Rough figures, taken from calculations and perturbed at random.

The entry for S for Si in plane 4 (site 1, with 1 Ge and 3 Si as neighbours) at a contact of amorphous Ti0.33(Si,Ge)0.67 on Si0.5Ge0.5, sample 4 records the approximate r²SCAN (VASP, unrelaxed, k points: 4) electron barrier height shift as about -0.3 eV.
Estimated electron barrier height shift for P substituting for Ge in the film of an amorphous Ti₀.₅₀(Si,Ge)0.50 contact on Si₀.₅Ge₀.₅ (site 8, 6 Ti and 1 Ge neighbors, sample 6) (approximate r²SCAN (VASP, relaxed)): about 0.08 eV.
Approximate r²SCAN (VASP, relaxed) electron barrier height shift for As_Ge on the film side of the a-Ti₀.₃₃(Si,Ge)0.67/Si₀.₅Ge₀.₅ contact (sample 2, site 5, neighbors: 5 Ti + 1 Ge + 1 Si): about -0.13 eV.
Applied to the Se impurity occupying Si site 2 in layer 2 of an amorphous Ti₀.₅₀(Si,Ge)0.50 contact to Si₀.₅Ge₀.₅ (2 Ge and 2 Si neighbors, wide sample 7), approximate HSE06 + SOC gives the electron barrier height shift as -0.26 eV.
According to approximate r²SCAN (VASP, relaxed), the electron barrier height shift for As in a void of the film (site 1, with 2 Ti, 3 Ge and 1 Si as neighbours) at a contact of amorphous Ti0.50(Si,Ge)0.50 on Si0.5Ge0.5, sample 21 equals about 0.2 eV.
For the B_Si defect coordinated to 4 Ti and 2 Si at site 3 in plane 1 of Si/a-Ti₀.₅₀Si₀.₅₀ junction sample 14, the electron barrier height shift expected from approximate HSE06 + SOC is 0.0 eV.
For the electron barrier height shift of the S-doped a-Ti₀.₅₀Si₀.₅₀/Si contact (wide-cell sample 7, dopant on Si site 8 in plane 4, with 4 Si neighbors), approximate r²SCAN (VASP, unrelaxed, k points: 3) yields -0.5 eV.
For a system consisting of the Se impurity occupying Si site 1 in layer 3 of an amorphous Ti₀.₅₀(Si,Ge)0.50 contact to Si₀.₅Ge₀.₅ (1 Ge and 3 Si neighbors, wide sample 3), the approximate r²SCAN (VASP, relaxed) electron barrier height shift is -0.2 eV.
For the electron barrier height shift of S for Si in plane 2 (site 1, with 4 Si as neighbours) at a contact of amorphous Ti0.50Si0.50 on Si, sample 19, approximate HSE06 + SOC yields about -0.3 eV.
The approximate r²SCAN (VASP, relaxed) data give the electron barrier height shift for P_i in the a-Zr₀.₅₀Si₀.₅₀ layer of a contact to Si (site 2, coordination 3 Zr + 3 Si, sample 2) as 0.06 eV.
For B for Si in plane 3 (site 4, with 1 Ni and 4 Si as neighbours) at a contact of amorphous Ni0.50Si0.50 on Si, sample 1, we find the approximate r²SCAN (VASP, relaxed) electron barrier height shift to be about 0.3 eV.
With approximate r²SCAN (Ansatz, on VASP's structure), the electron barrier height shift for the Ga_Si defect at film site 5 of Si/a-Ti₀.₅₀Si₀.₅₀ interface sample 2 (coordination environment: 6 Ti, 3 Si) is 0.12 eV.
With the approximate r²SCAN (VASP, relaxed) functional, the electron barrier height shift for Sb substituting for Si in plane 2 (site 1, 4 Si neighbors) at the a-Mo₀.₃₃Si₀.₆₇/Si interface, sample 4 works out to about -0.40 eV.
Here the electron barrier height shift for P for Si in plane 4 (site 1, with 4 Si as neighbours) at a contact of amorphous Co0.50Si0.50 on Si, sample 1 is given by approximate HSE06 + SOC as about -0.69 eV.
The approximate HSE06 + SOC number for the electron barrier height shift of Se substituting for Si in plane 3 (site 2, 4 Si neighbors) at the a-Ni₀.₅₀Si₀.₅₀/Si interface, sample 4 is about -0.89 eV.
The entry for the Se_Ge defect at film site 12 of the a-Ti₀.₅₀(Si,Ge)0.50/Si₀.₅Ge₀.₅ contact (coordinated by 4 Ti and 2 Ge, wide sample 7) records the approximate r²SCAN (Ansatz, on VASP's structure, force limit: 0.01) electron barrier height shift as about -0.13 eV.
Approximate HSE06 (VASP, unrelaxed, spin orbit: False) electron barrier height shift for Sn substituting for Si in plane 2 (site 2, 4 Si neighbors) at the a-Ti₀.₃₃Si₀.₆₇/Si interface, sample 4: about -0.12 eV.
